Formula; Space group; Functional; Surface energy [J/m2]
B2 SmRh(110) slab; -; ML-r2SCAN; 1.19
tetragonal MgSnTeSe(001) slab; P4/mmm, No. 123; ML-r²SCAN+rVV10; 0.31